# Estimates from a network trained on simulations for real and hypothetical materials

Cd₃K₂F₈ (R3̄m) / ML-DD-RSH-CAM with spin-orbit coupling / estimated E_gap: 9.73 eV
N₈H₃₂TiTe₃Cl₂₄ (Pm3̄m) / ML-HSE06+D3 / estimated E_gap: 2.87 eV